Learned estimates of DFT results for known or invented materials:

According to ML-r²SCAN, Hf2 Ta4 W7 (R3̄m) has a shear modulus of 87 GPa.